Estimates from a network trained on simulations for materials that may not exist (not calculations)

ML-r²SCAN+rVV10 gives Ge2HgO2Cl2 [C2/m] (calculated at 300 K) a lattice thermal conductivity without isotope scattering of 1.99 W/m·K.